Surrogate-model predictions

ML-r2SCAN+rVV10 run on Fm-3m Rh2P(100) on I4/mcm CuAl2(101) finished: work of separation W_sep = 4.59 J/m^2